Q: What does ML-DFT-HSE06 give for Br4 K1 Tl1 (Pnna)?
A: The high-frequency dielectric constant is 3.35.

Task: estimate the ML-DFT-HSE06 result for Cs7NbO6 (R3m).
Answer: high-frequency dielectric constant 3.11

Task: estimate the ML-DFT-r2SCAN result for Lu2ScB9N12 (Cm).
Answer: high-frequency dielectric constant ε∞ (r2SCAN) 4.70

Task: estimate the ML-HSE06, on the structure from r2SCAN+rVV10 result for Cd14 Lu2 S9 Te8 (P-4m2).
Answer: ion-clamped dielectric constant from the HSE06 hybrid functional 6.07

Q: What does ML-DFT-HSE06 give for Ag1 Na2 O9 P1 V2 (Pm)?
A: The high-frequency dielectric constant is 3.30.

Q: What does ML-DFT-HSE06 give for Fe1 O5 Sc1 Sr2 (P2_1/m)?
A: The high-frequency dielectric constant is 3.86.

Task: estimate the ML-r2SCAN+U result for Ga1 O3 Tb1 (Pnma).
Answer: high-frequency dielectric constant 4.20

Q: What does ML-HSE06, on the structure from r2SCAN+rVV10 give for Na4Y5Sc15Se32 (P6522)?
A: The ion-clamped dielectric constant from the HSE06 hybrid functional is 6.63.